Machine-learned estimates follow: all values approximate what the named method would give, and none is a calculation or measurement. Some random noise has been added.

The predicted pair stabilization energy (energy saved by combining two neutral defects into a neutral complex) for the 1NN complex of the Mg_Ga substitutional defect with Ni on the Ga sublattice in zinc-blende GaAs, using surrogate HSE06, is 0.6 eV.
The neutral-pair binding energy (positive when the pair is more stable than its separate neutral parts) for the nearest-neighbour configuration of a single Cu interstitial and N occupying one O site in In2O3, according to surrogate HSE06, is 2.8 eV.
For reference, the surrogate HSE06 binding energy (cost of moving the two defects far apart, all species neutral) for the nearest-neighbour configuration of Cu on the Zn sublattice and Te substituting for O in ZnO (P63mc) is about 1.1 eV.
Surrogate HSE06 | monolayer MoSe2 with a vacancy left by a missing Mo atom sitting right next to Na occupying one Mo site | neutral-pair binding energy (positive when the pair is more stable than its separate neutral parts) | about 1.11 eV
With exchange and correlation described by surrogate HSE06, the neutral binding energy (referenced to the two isolated neutral defects, positive if pairing is favoured) for a defect pair in rutile TiO2 with one Cr atom in an interstitial position next to substitutional Sb on the O site is 0.5 eV.
In this work, the pair stabilization energy (energy saved by combining two neutral defects into a neutral complex) for the 1NN complex of W substituting for Ge with the Fe-on-Ge substitution in germanium at the surrogate HSE06 level is 1.54 eV.
Going by surrogate HSE06, the pairwise binding energy for a pair of adjacent defects in rutile TiO2 comprising the Pd_Ti substitutional defect and a single N atom replacing O (remark: all defects neutral) should be 0.9 eV.
For the interstitial trapping energy (energy before capture minus energy after, neutral charge states throughout) for an interstitial Cr atom held at a monovacancy with two S substituted in its first shell in Si (Fd-3m), the surrogate HSE06 value is 1.9 eV.
Modelling the Mo interstitial adjacent to an extra Au atom between lattice sites in Si2N2O with surrogate HSE06, one finds that the neutral complex binding energy is 3.4 eV.
